Estimates, from a fitted model

# ML-estimated electron affinity χ [eV]; ML-estimated melting point [K]
H8C2SeS2Br2O4: 2.70, 387
Te0.77S0.23: 4.48, 641
CsAs9Se22: 3.93, 595
ZrHf1.95C0.05N4: 2.60, 2579
Rb3Yb3Eu2S9: 3.63, 1575
GaSb0.96Bi0.04: 4.27, 915
Ba0.5Mg0.5Te [P63mc]: 2.83, 1454